The following values are all machine-learning estimates of the named functional's results, rather than calculations or measurements. Some random noise has been added.

Q: What is the ML-hybrid DFT (HSE06) binding energy of the complex (energy released on pairing) for neutral pair from neutral constituents for a tungsten–vacancy defect pair ($\mathrm{W_{Ge}}$–$\mathrm{V_{O}}$) in α-quartz GeO$_2$ (P3$_1$21, #152)? A: about 1.7 eV.
Using ML-hybrid DFT (HSE06), we find that the binding energy (positive if they attract) (between neutral defects) for the complex formed by a vanadium substitutional on zinc and interstitial chromium in ZnO is 1.94 eV.
System: Pt₂Si on SiGe(100) with Ag at an interstitial site at the interface (remark: an idealized interface); functional: ML-DFT (r2SCAN); segregation energy (energy change on moving the dopant from inside the semiconductor to its most stable interface site): -2.3 eV.
Using ML-hybrid DFT (HSE06), we find that the E$_{b}$ (neutral pair from neutral constituents, positive means attraction) for the Fe$_{\mathrm{Ge}}$–Fe$_{\mathrm{Ge}}$ pair in α-germanium is 1.1 eV.
Within the ML-hybrid DFT (HSE06) approximation, the association energy for neutral pair from neutral constituents (energy cost of separating the pair) for a pair made of the gold interstitial and the iron interstitial (Auᵢ–Feᵢ) in zinc-blende Si₀.₅Ge₀.₅ (F4̄3m, No. 216, chemically ordered alloy) takes the value 0.6 eV.
ML-DFT (r2SCAN) | P occupying one Si site at the junction of Pd (fcc) and Si(111) (remark: an idealized interface) | dopant segregation energy (positive if the dopant prefers the semiconductor interior to every interface site) | -0.8 eV
System: one Sb atom in place of a host Ge atom at the interface of Ge(110) with an overlayer of Mo (bcc) (remark: an idealized interface); functional: ML-DFT (r2SCAN); dopant segregation energy (positive if the dopant prefers the semiconductor interior to every interface site): about -1.5 eV.
The ML-hybrid DFT (HSE06) prediction for the binding energy for neutral defects (> 0 is attractive) of boron at an interstitial site neighboring ruthenium at an interstitial site in diamond-cubic Ge (Fd3̄m) is 2.25 eV.
ML-DFT (r2SCAN) predicts the interfacial dopant segregation energy for one N atom in an interstitial position sitting between the Cu (fcc) film and the Ge(110) surface (remark: an idealized interface) to be -1.9 eV.
In ML-r2SCAN+rVV10, the work of separation (relaxed, with the impurity staying on whichever surface gives the lower energy) associated with an overlayer of Ag(001) on MgF₂(100) with F at 11.9 atoms per nm² at the buried interface (remark: this method failed a lab check: a work of adhesion's change between two substrates) is 0.93 J/m².
Within ML-hybrid DFT (HSE06), the binding energy (positive if they attract) (between neutral defects) for Ca on Si's site next to Ga on Si's site in diamond cubic Si (Fd-3m) comes to about 1.0 eV.
The ML-r2SCAN+rVV10 result for the impurity-modified work of separation of an overlayer of Ir(111) on Pd₂Si(0001) with 4.6 B atoms per square nanometre at the buried interface (remark: this method has passed no lab check, and failed one on pairs that react) is about 3.6 J/m².
Using ML-DFT (r2SCAN), we find that the dopant segregation energy (positive if the dopant prefers the semiconductor interior to every interface site) for one Au atom in an interstitial position sitting between the Re film and the SiGe(110) surface (remark: an idealized interface) is -1.87 eV.
With exchange and correlation described by ML-DFT (r2SCAN), the interfacial work of separation (both surfaces relaxed, impurity retained by the one that binds it more strongly) for an interface holding 10.3 atoms/nm² of S between Ca(111) and ScB₂(10-11) (remark: not checked against measurements) is 0.6 J/m².
Using ML-hybrid DFT (HSE06), we find that the pair binding energy for neutral defects (energy released on pairing) for an Au–Nb defect pair (Au_Ge–Nb_Ge) in diamond-cubic Ge is 1.11 eV.
For the binding energy Eb for neutral pair from neutral constituents (energy released on pairing) for Cr on Zn's site next to Ru on Zn's site in wurtzite ZnO (P63mc), the ML-hybrid DFT (HSE06) value is 1.8 eV.
